- Ni$_{4}$Sb$_{7.88}$Sn$_{4.12}$: ML-estimated longitudinal sound speed ~ 4.18 km/s